Fe$_{5}$Sn (space group Cmmm), (010) facet by ML-r²SCAN+rVV10 → E$_{surf}$ 1.96 J m-2
amorphous B55Mg45 oxide by ML-r²SCAN+rVV10 (remark: a learned potential made the glass) → Young's modulus E 82 GPa